# Machine-learning estimates

ML-r2SCAN+rVV10 run on SiAs2 (space group Pbam) finished: electron effective mass m* = 0.3 m_0
ML-r2SCAN+rVV10 run on Pb3GaGe4Te8(30-2) surface (space group Cm) finished: γ_surf = 0.3 J m⁻²
ML-r2SCAN+rVV10 run on SnGe2Te3 (space group R-3m) finished: bulk modulus B0 = 43 GPa
ML-DFT-r2SCAN run on a-HfO2 with a Zn3Zr metal gate (remark: a learned potential made the glass) finished: ideal work of separation with unrelaxed surfaces = 1.7 J m⁻²
ML-r2SCAN+rVV10 run on glassy Ge18As14S68 (remark: a learned potential made the glass) finished: formation energy E_f = -0.2 eV/atom
ML-r2SCAN, quasi-harmonic to first order run on Cs2NaIrF6 (space group Fm-3m) finished: mean linear thermal expansion coefficient at 300 K from r2SCAN = 28 ×10⁻⁶ K⁻¹
ML-r2SCAN+rVV10 run on glassy As35Ga31Se34 (remark: a learned potential made the glass) finished: density ρ = 4.9 g/cm³
ML-r2SCAN+rVV10 run on orthorhombic Au2O3(010) on a trigonal CaMg2N2(10-11) substrate, lattice match 2 (remark: this method failed a lab check) finished: interfacial work of separation = 2.4 J m⁻²
ML-DFT-r2SCAN run on Mg2AgAu9 (space group P4/mmm) finished: elastic shear modulus = 24 GPa
ML-r2SCAN with HSE06 band edges run on Be2Sn2As3P (space group C2), C replacing P, growth conditions giving the lowest defect formation energy (remark: further charges may be stable) finished: formation energy (EF = Eg/2) = 2.0 eV
ML-r2SCAN+rVV10 run on glassy Sb35Te48Si17 (remark: a learned potential made the glass) finished: tensile modulus = 21 GPa
ML-r2SCAN and HSE06 run on Cu2RhO2F (space group R-3m) finished: static dielectric constant ε0 = 8
ML-DFT-r2SCAN run on MoZr on amorphous HfO2 with 4.5 O/nm² between them (remark: a learned potential made the glass) finished: ideal work of separation with unrelaxed surfaces = 3.5 J m⁻²
ML-r2SCAN+rVV10 run on Sc2Ti8SnBi2P10 (space group Cm) finished: bulk modulus B0 = 98 GPa
ML-r2SCAN+rVV10 run on PtS2 monolayer/As(0001) interface finished: work of separation without relaxation = 0.3 J m⁻²
ML-r2SCAN+rVV10 with HSE06 band edges run on Ta3N5(011)–Cu(001) interface finished: φBn = 0.1 eV